ML-r2SCAN+rVV10 predicts that the 1L-SnSe/Pd(100) interface has a W_ad (unrelaxed) of 2.52 J/m².
ML-r²SCAN predicts that F1 Se2 Sn1 Sr1 in P4/nmm has an ω_p of 3.53 eV.